Output of a DFT surrogate for known or invented materials (not calculations):

Task: estimate the ML-HSE06 with spin–orbit coupling result for ZnO/Al0.3125Ga0.6875N on Cd0.125Zn0.875O(0001) (remark: this method failed a lab check).
Answer: valence band discontinuity ΔE_v (positive if higher in ZnO) 0.12 eV

Task: estimate the ML-r²SCAN result for largely disordered Zr3Ni on amorphous ZrO2 (remark: a learned potential made the glass; this method failed a lab check).
Answer: Φ_m,eff 3.62 eV

Q: What does ML-r²SCAN give for a-(SiO2)0.9(MgO)0.1 (remark: a learned potential made the glass)?
A: The energy of formation per atom is -2.91 eV/atom.

Q: What does ML-r²SCAN give for Ge3Mg (Pm-3m, cubic)?
A: The bulk modulus B is 68 GPa.

Q: What does ML-r²SCAN+rVV10 give for C3H6NO5AsZn (C2/m, monoclinic)?
A: The conduction-band effective mass is 1.20 mₑ.

Q: What does ML-HSE give for Cs2BaV2O7 (P2_1/c, monoclinic)?
A: The estimated energy gap is 5.25 eV.

Q: What does ML-r²SCAN give for largely disordered PbW on amorphous Al2O3 with 4.5 O/nm² between them (remark: a learned potential made the glass; this method failed a lab check)?
A: The Φ_m,eff is 4.48 eV.

Q: What does ML-r²SCAN with hybrid band edges give for amorphous Zr0.8Zn0.2O1.8 on GaN (remark: a learned potential made the glass; this method failed a lab check)?
A: The conduction band discontinuity (Zr0.8Zn0.2O1.8 relative to GaN) is 1.36 eV.

Q: What does ML-r²SCAN+rVV10 with HSE06 band edges give for Fm-3m SrTe(100) on I-42d CuInSe2(110)?
A: The valence band discontinuity ΔE_v (positive if higher in SrTe) is -0.18 eV.

Task: estimate the ML model of a learned potential result for amorphous As57Te27Se16.
Answer: mass density (ρ) 4.89 g cm⁻³

Q: What does ML-r²SCAN give for V-doped hcp-Co at 400 K?
A: The GB segregation free energy is -0.18 eV.

Q: What does an ML model of the study of a defect (r²SCAN+rVV10, against HSE06's band edges, with one trapped carrier's self-interaction removed) give for N replacing Te (N_Te) in ordered Mg0.5Cd0.5Te (P-4m2, tetragonal) (remark: further charges may be stable)?
A: The ΔE_f of the defect at midgap under optimal growth conditions for its formation is 2.01 eV.

Q: What does ML-r²SCAN give for Th2TcFe (Amm2, orthorhombic)?
A: The estimated energy gap is 0.00 eV.

Q: What does ML-r²SCAN+rVV10 give for Ag2YGaSe4 (I-4)?
A: The hole effective mass m_h* is 1.28 mₑ.

Task: estimate the ML-r²SCAN result for a (100)-oriented surface of SnSe2 (Fdd2, orthorhombic).
Answer: r²SCAN adsorption energy of H 0.22 eV

Task: estimate the ML-r²SCAN+D4 result for Mg2Zn (I4/m, tetragonal).
Answer: bulk modulus B 48.6 GPa

Task: estimate the ML-r²SCAN result for Mo62Fe38 metallic glass (remark: a learned potential made the glass).
Answer: mass density (ρ) 9.35 g cm⁻³

Task: estimate the ML-r²SCAN+rVV10 result for monoclinic NdCuS2(001) on top of cubic PbSe(111) (remark: this method failed a lab check).
Answer: ideal work of separation (W_sep) 0.48 J m-2

Task: estimate the ML-r²SCAN+rVV10 result for the WSi2(110)/1L-SnS junction.
Answer: work per unit area to rigidly separate the interface 1.51 J m-2

Task: estimate the ML-r²SCAN result for a (411)-oriented surface of Pt8Zn (I4/mmm, tetragonal).
Answer: work function 5.39 eV

Task: estimate the ML-r²SCAN+D3 result for a-Ga7Si20As27S46 (remark: a learned potential made the glass).
Answer: energy of formation per atom -0.36 eV/atom

Task: estimate the ML-r²SCAN result for the (211) surface of TaGaAl2 (Pm-3m).
Answer: γ_surf 1.08 J m-2

Q: What does ML-r²SCAN give for a neutral missing Ag atom (v_Ag) in Ti31Ag3N35 (Fd-3m, cubic) (silver chemical potential at its upper limit)?
A: The formation energy E_f is -0.68 eV.

Task: estimate the ML-r²SCAN result for HfZnF6 (R-3, rhombohedral).
Answer: high-frequency dielectric constant 2.21

Q: What does ML-r²SCAN, over all directions give for YCrS3 (Pnma, orthorhombic)?
A: The conduction-band effective mass is 0.74 mₑ.

Task: estimate the ML-r²SCAN result for the amorphous SiO2/HfO2 interface modified by an oxide layer of 75 at.% Lu and 25 at.% Sc on a cation basis (remark: a learned potential made the glass; this method failed a lab check; the HfO2 is largely crystalline).
Answer: V_t shift -0.216 V

Q: What does ML-r²SCAN+U+rVV10 give for MnF4 (P21/c)?
A: The hole effective mass m_h* is 20.4 mₑ.

Task: estimate the ML-r²SCAN+rVV10 with HSE06 band edges result for Hf(0001)/SrMoO4(001).
Answer: electron Schottky barrier 0.65 eV

Q: What does ML-RPBE give for a (10-11)-oriented surface of ZnZrN (P3m1, trigonal)?
A: The RPBE ΔE_ads(*Cl) is -1.99 eV.

Task: estimate the ML-r²SCAN result for In2GeTe3W3S4 (Cm).
Answer: formation energy -0.47 eV/atom

Q: What does ML-r²SCAN give for LiV2PO8 (P-3m1, trigonal)?
A: The conduction-band effective mass is 3.1 mₑ.

Q: What does ML-r²SCAN give for Ba(BF4)F (Amm2, orthorhombic)?
A: The hole effective mass m_h* is 8.5 mₑ.